Approximate values from a learned model for materials that may not exist (not calculations)

Ba3DyRuIrO9 (P6_3mc, hexagonal)
functional: ML-r2SCAN
elastic shear modulus: 54 GPa